Machine-learning estimates, not calculations

At the surrogate r2SCAN level, vacancy-mediated Lu diffusion in GaN (space group P63mc) (wurtzite, on Ga's site, paired with a vacancy of Ga, charge -3) shows an activation energy for migration of 2.44 eV.
At the ML-predicted HSE06 level, vacancy-mediated selenium diffusion in HfSiO4 (space group I41/amd) (zircon-type, on O's site, paired with a vacancy of O, charge +2) shows a diffusion barrier of 2.86 eV.
According to surrogate HSE06, interstitial Ti atoms in charge state +3 in ZnO (space group P63mc) (wurtzite) has a migration barrier of 1.24 eV.
According to surrogate r2SCAN, interstitial P diffusion in In2O3 (space group Ia-3) (bixbyite, charge +1) has a migration barrier of 1.54 eV.
At the ML-estimated r2SCAN level, B in interstitial configuration [-1] in garnet Y3Al5O12 shows a migration energy of 1.51 eV.
According to ML-HSE06, Ni migration by the interstitial mechanism in TiO2 (space group P42/mnm) (rutile, charge +1) has a hopping barrier for long-range diffusion of 0.49 eV.
According to ML-predicted r2SCAN, P on interstitial sites [+1] in ZnTe (space group F-43m) (zinc-blende) has an activation energy for migration of 0.49 eV.
At the ML-estimated r2SCAN level, interstitial Al atoms in the +3 charge state in SrTiO3 (space group I4/mcm) (tetragonal) shows a diffusion barrier of 1.04 eV.
At the estimated HSE06 level, the interstitial Pt atom carrying total charge +2 in Si3N4 (β-phase) shows an activation energy for migration of 0.75 eV.
According to surrogate HSE06, Mo_i, q = +1 in BeO (wurtzite) has a migration enthalpy of 1.9 eV.
At the surrogate HSE06 level, the Mn interstitial, q = 0 in CdTe (zinc-blende) shows a migration barrier of 0.45 eV.
At the ML-predicted DFT-r2SCAN level, vanadium migration by the interstitial mechanism in YOF (space group R-3m) (rhombohedral, charge +5) shows a migration barrier of 2.08 eV.
According to surrogate r2SCAN, As_i in charge state +5 in HfO2 (monoclinic) has a long-range migration barrier of 2.74 eV.
At the ML-estimated r2SCAN level, interstitial molybdenum diffusion in AlN (space group P63mc) (wurtzite, charge 0) shows an energy barrier for diffusion (excluding formation) of 2.3 eV.
According to estimated HSE06, interstitial W carrying total charge +1 in ZrO2 (monoclinic) has a migration barrier of 2.98 eV.
At the ML-estimated r2SCAN level, the Y_Zn-V_Zn pair with charge -1 in zinc-blende ZnS shows a long-range migration barrier of 1.57 eV.